Estimates for ideal, clean interfaces

NdGa2(10-11)/Ir(111) interface; ML-estimated r2SCAN+rVV10; ideal work of separation (W_sep) 3.96 J/m2
P63/mcm Sc5Ge3(10-10) on I4/m Nb5Se4(100); ML-estimated r2SCAN+rVV10; ideal work of separation (W_sep) 1.25 J/m2
YNiSb(110)/MgSe2(110) interface; ML-estimated r2SCAN+rVV10; ideal work of separation (W_sep) 2.16 J/m2
YPt2(111)/Dy(0001) interface; ML-estimated r2SCAN+rVV10; ideal work of separation (W_sep) 3.52 J/m2